To the reader: each result here is what a machine-learned model estimates the named functional would give, not a calculation or measurement. Some random noise has been added.

We report the surrogate HSE06 pair dissociation energy (energy needed to split the neutral pair into isolated neutral defects) for an interstitial Pd atom directly beside a monovacancy in germanium as about 3.17 eV.
The entry for a single Si vacancy paired with the Cu-on-Ge substitution at nearest-neighbour distance in SiGe, ordered as zinc blende (the real alloy is random) records the surrogate HSE06 pairing energy (isolated neutral defects minus neutral pair, positive if bound) as about 1.27 eV.
The pair binding energy (energy of the isolated neutral defects minus that of the neutral pair) that surrogate HSE06 assigns to an interstitial C atom as a nearest neighbour of substitutional Nb on the Ge site in SiGe (F-43m) is 2.75 eV.
The binding energy of the added interstitial for the defect in Ge (Fd-3m) made by adding the Na interstitial to a vacancy with two Be on neighbouring lattice sites (remark: all defects neutral), according to surrogate HSE06, is 2.6 eV.
Note on Re on the Si sublattice immediately neighbouring Pt occupying one Si site in silicon: neutral-state binding energy with surrogate HSE06 is 0.48 eV.
Note that the surrogate HSE06 capture energy (drop in energy on adding one neutral interstitial to the neutral cluster) for the C interstitial attached to the vacancy-centred Bi3V cluster in silicon is 1.8 eV.
In this work, the total binding energy (fully separated minus clustered, neutral charge states throughout) for a complex of one vacancy and three In on adjoining lattice sites in silicon at the surrogate HSE06 level is 5.2 eV.
The surrogate HSE06 prediction for the complex binding energy (sum of the two neutral formation energies minus that of the neutral pair) of one H atom in an interstitial position adjacent to Sc at an interstitial site in Si is 1.6 eV.
For reference, the surrogate HSE06 trapping energy (energy released when the neutral cluster binds one more neutral interstitial) for an extra Mn atom between lattice sites added to a vacancy whose nearest neighbours include two Se in germanium is 2.3 eV.
For the nearest-neighbour pair of an interstitial Ni atom and a single Br atom replacing Si in silicon, the pairing energy (isolated neutral defects minus neutral pair, positive if bound) at the surrogate HSE06 level of theory is 1.1 eV.
The attachment energy (one extra neutral interstitial joining a neutral cluster, positive if bound) for the MgV complex in silicon with interstitial Ti attached, according to surrogate HSE06, is 2.5 eV.
Modelling one B atom in an interstitial position attached to a vacancy decorated with one P on adjacent substitutional sites in germanium with surrogate HSE06, one finds that the interstitial detachment energy (cost of moving the added interstitial far from the cluster, all species neutral) is 5.2 eV.
